At the ML-r²SCAN+rVV10 level, single-layer GeS/VTe$_{2}$ shows a W$_{ad}$ (unrelaxed) of 0.32 J m-2.

According to ML-r²SCAN+rVV10, monolayer InSe on Os(10-10) has a W$_{ad}$ (unrelaxed) of 3.60 J m-2.

At the ML-r²SCAN+rVV10 level, single-layer BiOBr/PtTe$_{2}$ shows a W$_{ad}$ (unrelaxed) of 0.22 J m-2.

According to ML-r²SCAN+rVV10, single-layer WSe$_{2}$/Sb(0001) has a W$_{ad}$ (unrelaxed) of 0.26 J m-2.

At the ML-r²SCAN+rVV10 level, single-layer BiOI/ZrTe$_{2}$ shows a W$_{ad}$ (unrelaxed) of 0.22 J m-2.

At the ML-r²SCAN+rVV10 level, monolayer GeSe on Ti3C2Cl2 shows a W$_{ad}$ (unrelaxed) of 0.27 J m-2.

At the ML-r²SCAN+rVV10 level, single-layer h-BN/Mo(111) shows a W$_{ad}$ (unrelaxed) of 0.52 J m-2.

According to ML-r²SCAN+rVV10, single-layer WSSe (S side down)/graphite has a W$_{ad}$ (unrelaxed) of 0.33 J m-2.

According to ML-r²SCAN+rVV10, single-layer InSe/IrTe$_{2}$ has a W$_{ad}$ (unrelaxed) of 0.28 J m-2.

According to ML-r²SCAN+rVV10, monolayer BiOBr on Al(110) has a W$_{ad}$ (unrelaxed) of 0.31 J m-2.

At the ML-r²SCAN+rVV10 level, single-layer MoSi$_{2}$N$_{4}$/Ni(111) shows a W$_{ad}$ (unrelaxed) of 0.52 J m-2.

According to ML-r²SCAN+rVV10, single-layer MoSSe (Se side down)/Ir(111) has a W$_{ad}$ (unrelaxed) of 1.17 J m-2.